# ML estimates for possibly hypothetical materials (not simulated directly)

With ML-r2SCAN+rVV10, we obtain for Rb4AuHCl2 (space group P2/m) an electron effective mass of 0.67 mₑ.

Calculations on Pd5FS (space group P21) with ML-r2SCAN yield a plasma frequency of 2.49 eV.

Calculations on PrAuGaAl2 (space group Imm2) with ML-r2SCAN yield a formation enthalpy of -0.70 eV/atom.

With ML-HSE06, we obtain for NiBiC (space group P4mm) an estimated bandgap of 0.00 eV.

With ML-r2SCAN+rVV10, we obtain for the (120) facet of Cs2LaScS4 (space group P2/c) an E_surf of 0.44 J/m2.

With an ML model of a dielectric-dependent hybrid + spin-orbit coupling, we obtain for the CaTiO3/KTaO3 heterojunction (substrate: KNbO3(001)) (remark: this method failed a lab check) a band offset VBM(CaTiO3) − VBM(KTaO3) of 0.24 eV.

Calculations on Mg3Zn12Po10Se5 (space group P3m1) with ML-GW (G0W0@HSE06) yield an estimated bandgap of 1.15 eV.

Calculations on a-Si0.56Zr0.44O2 with ML-r2SCAN with HSE06's shift (remark: a learned potential made the glass; this method failed a lab check) yield an estimated optical band gap (Tauc) of 5.66 eV.